Compound  Space group  Method  Valence-band hole effective mass [m0]
Hf2O(PO4)2  Aem2  ML-r2SCAN  4.1
Ca<sub>14</sub>Mg<sub>2</sub>SbAs<sub>7</sub>IBr<sub>7</sub>  R-3m  ML-r2SCAN+rVV10  1.19
FeCuH8C12O6  P-1  ML-r2SCAN+rVV10  21.1
CsRb3V4Hg4I24  Pc  ML-r2SCAN+U+rVV10  4.0
Al3V5ZnW3O22  P-31c  ML-r2SCAN+U  9.0
BaBeAl<sub>12</sub>Cd<sub>4</sub>O<sub>24</sub>  R3m  ML-r2SCAN  4.8
AlO(OH) (aluminum oxyhydroxide)  Pca2<sub>1</sub>  ML-r2SCAN  2.98
FeAs<sub>7</sub>O<sub>8</sub>F<sub>8</sub>  P2/c  ML-r2SCAN  3.5
BaZr(BO<sub>3</sub>)<sub>2</sub> (barium zirconium borate)  R-3  ML-r2SCAN  2.34
Nb<sub>4</sub>Co<sub>5</sub>Sb<sub>5</sub>  I-4  ML-r2SCAN  3.13
Y<sub>18</sub>MnMo<sub>5</sub>O<sub>36</sub>  P-1  ML-r2SCAN+U  13.5
Lu2V2MoO11  P21  ML-r2SCAN  10.4